# Output of a DFT surrogate for real and hypothetical materials

crystal	symmetry	system	theory	remark	result
Ba3In6Cu2B2Se16	Cccm	indium vacancy (VIn), growth conditions most conducive to defect formation	ML-r2SCAN+rVV10 with HSE06 band edges	further charges may be stable	defect formation enthalpy with the Fermi energy at midgap 1.48 eV
Cd16Zn16OTe31	Cmm2	(100) surface	ML-DFT-r2SCAN	-	specific surface energy 0.27 J/m2